Output of a DFT surrogate for known or invented materials.

We ran ML-r²SCAN+rVV10 on Ge2SiTe3 [P3m1] and found that its hole effective mass is 0.172 m_0.

When ordered Mg0.5Cd0.5Se [P-4m2] (temperature: 300) is calculated with ML-r²SCAN+rVV10, the isotropic average of the lattice thermal conductivity tensor at room temperature without isotopic disorder (phonon Boltzmann equation, r2SCAN meta-GGA) is 7.4 W m-1 K-1.